Output of a DFT surrogate for real and hypothetical materials (not simulated directly):

Calculations on B7S10 (R32) with ML-r²SCAN shifted to the HSE06 gap yield a refractive index at 589 nm (E ⊥ c) of 2.32.